Estimated by a model fitted to DFT

ZnO (P63mc), Pd migration by the interstitial mechanism, wurtzite, charge +2
functional: ML-predicted DFT-r2SCAN
migration barrier: 0.91 eV

zinc-blende InP (F-43m), N on P's site next to Nb on In's site
functional: surrogate DFT-HSE06
remark: shallow levels aren't counted
transition level above valence band (+1/0): 0.82 eV

CaF2 (Fm-3m), Au migration by the interstitial mechanism, fluorite-type, charge +3
functional: ML-estimated DFT-r2SCAN
migration barrier: 2.2 eV

bixbyite yttrium oxide, N–Si complex (N(O)–Si(O))
functional: estimated DFT-HSE06
remark: shallow levels aren't counted
transition level above valence band (+1/0): 3.61 eV

sinoite (disilicon dinitride oxide), Ag–Li complex (Ag(Si)–Li(Si))
functional: ML-DFT-HSE06
binding energy (positive if they attract) (Ag_Si(-3) + Li_Si(-3) → Ag_Si–Li_Si(-6)): -2.77 eV

c-indium oxide, Cd–Sc complex (Cd(In)–Sc(In))
functional: estimated DFT-HSE06
remark: shallow levels aren't counted
transition level above valence band (0/-1): 0.93 eV

ZnSe (zinc selenide) (F-43m), vacancy-mediated Nb diffusion on the Zn sublattice, zinc-blende, q=-1
functional: ML-DFT-r2SCAN
migration barrier: 1.66 eV

alpha-beryllium oxide, La–Cu complex (La(Be)–Cu(i))
functional: estimated DFT-HSE06
remark: shallow levels aren't counted
transition level below conduction band (0/-1): 1.21 eV

ZrN (zirconium nitride) (Fm-3m), vacancy-mediated Bi diffusion on the Zr sublattice, rock-salt
functional: ML-DFT-r2SCAN
migration barrier: 3.69 eV

LaAlO3 (lanthanum aluminate) (R-3c), Re(i) migration, rhombohedral, q=+1
functional: ML-estimated DFT-r2SCAN
migration barrier: 1.91 eV

monoclinic hafnium oxide, B–Ni complex (B(Hf)–Ni(i))
functional: ML-predicted DFT-HSE06
binding energy (positive if they attract) (B_Hf(-2) + Ni_i(0) → B_Hf–Ni_i(-2)): 1.83 eV

α-quartz silica, C–Be complex (C(Si)–Be(i))
functional: ML-DFT-HSE06
binding energy (positive if they attract) (C_Si(0) + Be_i(+2) → C_Si–Be_i(+2)): 0.95 eV